Surrogate-model predictions

Formula; Theory; Interface separation energy [J/m^2]
tetragonal CuInS2(101)/orthorhombic RbO(001) interface; estimated r2SCAN+rVV10; 0.37